C₁₂H₁₀Br₂CdV₄S₂ [C2/c, #15] by ML-HSE => predicted energy gap 1.82 eV
two-layer ZrTiS₄ by ML-r²SCAN+rVV10 (remark: this method failed a lab check) => ideal work of separation 0.296 J m⁻²
film of PbCl₂(101) [Pnma] on RbTbS₂(101̄4) [R3̄m] by ML-r²SCAN+rVV10 (remark: this method failed a lab check) => work of separation W_sep 0.58 J m⁻²
Na3BRu2(SO4)6 [C2] by ML-r²SCAN+U => predicted energy gap 1.74 eV